Neural-network predictions for possibly hypothetical materials

ML-r2SCAN+rVV10 run on amorphous Sr73Al27 oxynitride with 8% N (remark: a learned potential made the glass) finished: Young's modulus = 67 GPa
ML-r2SCAN with HSE06 band edges run on Ba7Hf(BO3)6 [R-3], interstitial O (remark: further charges may be stable) finished: transition level above valence band (+1/0) = 0.64 eV
ML-r2SCAN meta-GGA run on Al3AgSb2Te2 (118) surface [P-4m2, tetragonal] finished: surface energy = 0.48 J/m2
ML-HSE06+SOC run on In0.6875Al0.3125As0.25P0.75/AlxGa1−xSb (x = 0.3125) (substrate: InP(001)) (remark: this method failed a lab check) finished: hole barrier from the first layer into the second = -1.13 eV
an ML model of the study of a defect (r2SCAN, against HSE06's band edges) run on Bi2WO6 (BWO) [Pca2_1, orthorhombic], Sn replacing W (SnW) (remark: further charges may be stable) finished: defect's formation energy in mid-gap, under the growth that favours it = 1.17 eV
ML-r2SCAN meta-GGA run on amorphous N53B47 (remark: a learned potential made the glass) finished: density = 2.72 g/cm³
an ML model of a dielectric-dependent hybrid+SOC run on SrZrO3/AgTaO3 (substrate: SrTiO3(001)) (remark: this method failed a lab check) finished: hole barrier from the first layer into the second = -0.99 eV
an ML model of the study of adsorption in HSE06 (starting from r2SCAN's structures) run on Ir4Ge (10-110) surface [R-3m, rhombohedral] finished: adsorption energy of NH3 by HSE06 = -1.04 eV
ML-r2SCAN+rVV10 run on RbGdSe2 [R-3m], (10-14) surface, from the bulk band edges finished: ionization energy = 4.78 eV
ML-r2SCAN+U+rVV10 run on ordered ZrTa0.5Nb0.5Mn2O8 (100) surface [Cm, monoclinic] finished: surface energy = 1.03 J/m2
ML-DD-RSH-CAM run on ordered SnTe0.2S0.8 [Pnma, orthorhombic], missing Sn atom (VSn) (remark: further charges may be stable) finished: transition level above valence band (0/-1) = 0.00 eV
ML-r2SCAN+rVV10 with HSE06 band edges run on SiC(11−20) (4H type)/Mo(110) interface finished: electron barrier = 1.40 eV
ML-HSE06 hybrid DFT run on SrBi2O6 [P-31m], Sn on Bi's site (remark: further charges may be stable) finished: transition level above valence band (0/-1) = 1.20 eV
ML-r2SCAN meta-GGA run on amorphous Si70Y19N11 oxynitride with 39% N (remark: a learned potential made the glass) finished: static dielectric constant = 9.4
ML-r2SCAN meta-GGA run on PdLi2 (11-20) surface [P6/mmm, hexagonal] finished: work function = 3.12 eV
ML-r2SCAN with HSE06's shift run on amorphous Sb93Zr7 oxynitride with 7% N (remark: a learned potential made the glass; this method failed a lab check) finished: predicted Tauc gap = 3.30 eV